Machine-learning estimates, not calculations

Within ML-r2SCAN+rVV10, a Ti6Ge5(010)/Cs2Se3(010) junction (remark: this method failed a lab check: work of separation) is found to have a work of separation W_sep of 1.03 J/m2.
Within ML-r2SCAN+rVV10, I41/amd WB(112) on Fm-3m NaF(100) (remark: this method failed a lab check: work of separation) is found to have a work of separation W_sep of 0.69 J/m2.
C2/m NbSb2(20-1) on Pm-3m RuAl(111) was studied in ML-r2SCAN+rVV10, where its work of separation W_sep equals 3.14 J/m2.
Within ML-r2SCAN+rVV10, a cubic cadmium sulfide (110)/KDyS2(10-14) junction is found to have a work of separation W_sep of 0.67 J/m2.
a CuAu3(100)/strontium hafnate (101) junction was studied in ML-r2SCAN+rVV10 (remark: this method failed a lab check: work of separation), where its work of separation W_sep equals 1.44 J/m2.
Within ML-r2SCAN+rVV10, a tantalum trisulfide (10-1)/titanium aluminide (001) junction is found to have a work of separation W_sep of 3.48 J/m2.
Within ML-r2SCAN+rVV10, a rubidium iodide (110)/lutetium oxide (110) junction is found to have a work of separation W_sep of 0.53 J/m2.
P63/mmc Pt2Si3(10-10) on Pnma CuSbS2(001) was studied in ML-r2SCAN+rVV10 (remark: this method failed a lab check: work of separation), where its work of separation W_sep equals 1 J/m2.
a HfMo2(100)/sodium(110) junction was studied in ML-r2SCAN+rVV10, where its work of separation W_sep equals 1.49 J/m2.
Within ML-r2SCAN+rVV10, Pm-3m Ni3Si(110) on R-3 MnTiO3(0001) (remark: this method failed a lab check: work of separation) is found to have a work of separation W_sep of 2.07 J/m2.
the rhodium(001)–molybdite-type molybdenum trioxide (100) interface was studied in ML-r2SCAN+rVV10 (remark: this method failed a lab check: a work of adhesion's change between two substrates), where its work of separation W_sep equals 1.32 J/m2.
Within ML-r2SCAN+rVV10, a rhodium silicide (100)/indium(101) junction is found to have a work of separation W_sep of 1.66 J/m2.
the tin(100)–CuAl2-type ditantalum boride (101) interface was studied in ML-r2SCAN+rVV10 (remark: this method has passed no lab check, and failed one on pairs that react), where its work of separation W_sep equals 2.96 J/m2.
Within ML-r2SCAN+rVV10, Fm-3m Co(111) on Pm-3m BaNbO3(100) is found to have a work of separation W_sep of 2.43 J/m2.
I4/m Nb5Se4(100) on I4/mmm MoSi2(101) was studied in ML-r2SCAN+rVV10, where its work of separation W_sep equals 1.11 J/m2.
Within ML-r2SCAN+rVV10, the cobalt aluminide (110)–B-terminated aluminium diboride-type niobium diboride (0001) interface (remark: this method has passed no lab check, and failed one on pairs that react) is found to have a work of separation W_sep of 4.02 J/m2.
Within ML-r2SCAN+rVV10, Imm2 SrSi6N8(100) on P42/mnm SnO2(100) is found to have a work of separation W_sep of 3.33 J/m2.
Within ML-r2SCAN+rVV10, the indium(101)–TiAl-terminated antiperovskite-type Ti3AlC(001) interface (remark: this method has passed no lab check, and failed one on pairs that react) is found to have a work of separation W_sep of 2.04 J/m2.
Within ML-r2SCAN+rVV10, a Hf5Al3N(0001)/cesium tellurium bromide (111) junction (remark: this method failed a lab check: work of separation) is found to have a work of separation W_sep of 1.67 J/m2.
Within ML-r2SCAN+rVV10, a rhodium(100)/copper aluminum ditelluride (103) junction (remark: this method failed a lab check: work of separation) is found to have a work of separation W_sep of 2.91 J/m2.
a ditantalum nitride (10-10)/tantalum disilicide (10-11) junction was studied in ML-r2SCAN+rVV10, where its work of separation W_sep equals 3.79 J/m2.
a Hf5Ge3(10-10)/strontium pyrotantalate (010) junction was studied in ML-r2SCAN+rVV10 (remark: this method failed a lab check: work of separation), where its work of separation W_sep equals 2.09 J/m2.
Within ML-r2SCAN+rVV10, a tetragonal zirconia(101)/Ag2GeS3(100) junction is found to have a work of separation W_sep of 0.42 J/m2.
Within ML-r2SCAN+rVV10, a niobium(111)/ZnO2H2(010) junction (remark: this method failed a lab check: work of separation) is found to have a work of separation W_sep of 2.55 J/m2.
a Zr3Te(110)/barium orthovanadate (01-12) junction was studied in ML-r2SCAN+rVV10 (remark: this method failed a lab check: work of separation), where its work of separation W_sep equals 1.56 J/m2.
Ccce AuSn4(001) on Pnma Co2Si(100) was studied in ML-r2SCAN+rVV10, where its work of separation W_sep equals 3.08 J/m2.
Within ML-r2SCAN+rVV10, Pcca BiGaO3(001) on Pnma LaGaO3(100) is found to have a work of separation W_sep of 1.6 J/m2.
Within ML-r2SCAN+rVV10, a ruthenium aluminide (110)/tantalum nitride (11-20) [P-6m2] junction is found to have a work of separation W_sep of 3.98 J/m2.
Within ML-r2SCAN+rVV10, P-31m CaSb2O6(10-12) on Fm-3m LiI(111) is found to have a work of separation W_sep of 0.76 J/m2.
an yttrium monosilicide (010)/lead chlorofluoride (001) junction was studied in ML-r2SCAN+rVV10 (remark: this method failed a lab check: work of separation), where its work of separation W_sep equals 0.93 J/m2.
Within ML-r2SCAN+rVV10, a strontium fluoride (110)/gold(III) oxide (010) junction is found to have a work of separation W_sep of 1.02 J/m2.
a Nb3S4(10-10)/calcium hydride (100) junction was studied in ML-r2SCAN+rVV10 (remark: this method failed a lab check: work of separation), where its work of separation W_sep equals 1.45 J/m2.